Rough figures, taken from calculations and perturbed at random

- 3C-SiC, B in place of one C atom paired with a B_Si substitution: approximate HSE06 binding energy (positive if they attract) (B_C(0) + B_Si(0) → B_C–B_Si(0)) 1.69 eV
- α-Al2O3, Ge on Al's site next to interstitial O: approximate HSE06 E_B (neutral) 1.81 eV